Values estimated by a neural network (not simulated directly)

## rhombohedral NaTlO2(10-14)/cubic GaAs(110) heterointerface
ML-r²SCAN+rVV10 with HSE06 band edges results
valence-band offset (NaTlO2 minus GaAs): -2.10 eV

## tetragonal AlGaAs2(100) [zincblende (110)]/hexagonal BeO(10-10) heterointerface
ML-r²SCAN+rVV10 with HSE06 band edges results
valence-band offset (AlGaAs2 minus BeO): 4.21 eV

## orthorhombic SrV2O6(100)/tetragonal Cu2ZnSnSe4(100) heterointerface
ML-r²SCAN+rVV10 with HSE06 band edges results
valence-band offset (SrV2O6 minus Cu2ZnSnSe4): -3.22 eV

## β-BaO2H2(001)/cubic ZnSe(111)A heterointerface
ML-r²SCAN+rVV10 with HSE06 band edges results
valence-band offset (BaO2H2 minus ZnSe): -2.41 eV

## tetragonal AlInP2(100) [zincblende (110)]/cubic ZnSe(100) heterointerface
ML-r²SCAN+rVV10 with HSE06 band edges results
valence-band offset (AlInP2 minus ZnSe): 0.25 eV

## tetragonal InGaSb2(100) [zincblende (110)]/cubic SnF3(100) heterointerface, fit 2
ML-r²SCAN+rVV10 with HSE06 band edges results
valence-band offset (InGaSb2 minus SnF3): 3.08 eV

## R-3m SrZrN2(10-14) on F-43m ScNiBi(110), fit 2
ML-r²SCAN+rVV10 with HSE06 band edges results
valence-band offset (SrZrN2 minus ScNiBi): -1.36 eV

## rhombohedral AlF3(01-12)/rhombohedral Ca2PI(10-11) heterointerface
ML-r²SCAN+rVV10 with HSE06 band edges results
valence-band offset (AlF3 minus Ca2PI): -7.01 eV

## cubic ZnS(110)/orthorhombic GeSe(100) heterointerface
ML-r²SCAN+rVV10 with HSE06 band edges results
valence-band offset (ZnS minus GeSe): -1.41 eV

## rhombohedral RbSmSe2(10-14)/monoclinic HfZrO4(10-2) [ferroelectric hafnia (210)] heterointerface
ML-r²SCAN+rVV10 with HSE06 band edges results
remark: 4f levels left out
valence-band offset (RbSmSe2 minus HfZrO4): 2.37 eV

## monoclinic HfSe3(001)/cubic BaSe(100) heterointerface
ML-r²SCAN+rVV10 with HSE06 band edges results
valence-band offset (HfSe3 minus BaSe): -0.34 eV

## cubic NaF(100)/orthorhombic SrSi6N8(100) heterointerface
ML-r²SCAN+rVV10 with HSE06 band edges results
valence-band offset (NaF minus SrSi6N8): -4.05 eV

## F-43m CdSe(110) on F-43m GaN(100), fit 2
ML-r²SCAN+rVV10 with HSE06 band edges results
valence-band offset (CdSe minus GaN): 0.82 eV

## cubic LiCl(100)/pyrochlore-type La2Zr2O7(110) heterointerface, fit 2
ML-r²SCAN+rVV10 with HSE06 band edges results
valence-band offset (LiCl minus La2Zr2O7): -0.56 eV

## rhombohedral MgTiO3(0001)/tetragonal ZnF2(100) heterointerface
ML-r²SCAN+rVV10 with HSE06 band edges results
valence-band offset (MgTiO3 minus ZnF2): 3.17 eV

## I-4 Hg2GeSe4(001) on I4/mmm Ba2ZrO4(001)
ML-r²SCAN+rVV10 with HSE06 band edges results
valence-band offset (Hg2GeSe4 minus Ba2ZrO4): 0.83 eV

## F-43m CdS(110) on P4/nmm PrOCl(001)
ML-r²SCAN+rVV10 with HSE06 band edges results
remark: 4f levels left out
valence-band offset (CdS minus PrOCl): 1.32 eV

## orthorhombic MoO3(100)/hexagonal Si3N4(11-20) heterointerface
ML-r²SCAN+rVV10 with HSE06 band edges results
valence-band offset (MoO3 minus Si3N4): -1.52 eV

## wurtzite-stannite Cu2MgSiS4(010)/B1 MgO(100) heterointerface
ML-r²SCAN+rVV10 with HSE06 band edges results
valence-band offset (Cu2MgSiS4 minus MgO): 0.54 eV

## Cmce BaB2Se6(001) on R-3m KYS2(10-14), fit 2
ML-r²SCAN+rVV10 with HSE06 band edges results
valence-band offset (BaB2Se6 minus KYS2): -0.34 eV

## cubic BaS(100)/tetragonal BiOCl(001) heterointerface
ML-r²SCAN+rVV10 with HSE06 band edges results
valence-band offset (BaS minus BiOCl): 3.00 eV

## SnSe(100) [Pnma]/monoclinic ScNbO4(11-1) heterointerface
ML-r²SCAN+rVV10 with HSE06 band edges results
valence-band offset (SnSe minus ScNbO4): 3.66 eV

## rhombohedral LiRhO2(10-14)/trigonal CaZn2As2(10-11) heterointerface
ML-r²SCAN+rVV10 with HSE06 band edges results
valence-band offset (LiRhO2 minus CaZn2As2): -1.46 eV

## SiC(110) [F-43m]/rhombohedral Sb2TeSe2(0001) heterointerface
ML-r²SCAN+rVV10 with HSE06 band edges results
valence-band offset (SiC minus Sb2TeSe2): -0.87 eV

## trigonal Sm2O2Se(01-11)/orthorhombic perovskite GdGaO3(100) heterointerface
ML-r²SCAN+rVV10 with HSE06 band edges results
remark: 4f levels left out
valence-band offset (Sm2O2Se minus GdGaO3): 2.56 eV

## orthorhombic GeSe(001)/rhombohedral Ba3Nb2O8(01-12) heterointerface
ML-r²SCAN+rVV10 with HSE06 band edges results
valence-band offset (GeSe minus Ba3Nb2O8): 3.18 eV

## I-42d CuBSe2(103) on P42/mnm MgF2(100)
ML-r²SCAN+rVV10 with HSE06 band edges results
valence-band offset (CuBSe2 minus MgF2): 6.11 eV

## NaCl-type KH(100)/cubic ZnS(100) heterointerface, fit 2
ML-r²SCAN+rVV10 with HSE06 band edges results
valence-band offset (KH minus ZnS): -0.47 eV

## cubic CsAu(110)/hexagonal GaN(10-10) heterointerface, fit 2
ML-r²SCAN+rVV10 with HSE06 band edges results
valence-band offset (CsAu minus GaN): 1.10 eV

## AgGaO2(101) [I-42d]/cubic BaSnO3(110) heterointerface, fit 2
ML-r²SCAN+rVV10 with HSE06 band edges results
valence-band offset (AgGaO2 minus BaSnO3): 1.06 eV

## tetragonal SrO2(001)/tetragonal KrF2(112) heterointerface
ML-r²SCAN+rVV10 with HSE06 band edges results
valence-band offset (SrO2 minus KrF2): 2.78 eV

## NaCl-type NaH(100)/cubic PbTiO3(100) heterointerface
ML-r²SCAN+rVV10 with HSE06 band edges results
valence-band offset (NaH minus PbTiO3): 0.02 eV